Surrogate-model predictions for known or invented materials

ML-r2SCAN+rVV10 with HSE06 band edges gives the orthorhombic BaAu₂P₄(111)/hexagonal MoS₂(0001) heterointerface a VBO (BaAu₂P₄ relative to MoS₂) of 0.85 eV.